Q: What does ML-r2SCAN meta-GGA give for Sc2PtGa2 [C2]?
A: The volume-normalised absorption cross-section of a small spherical particle in water over 400–700 nm is 17.6 μm²/μm³.

Task: estimate the ML-r2SCAN meta-GGA result for Zr5Ti5Ge6 [Amm2].
Answer: minimum plasma energy ħω_p 2.00 eV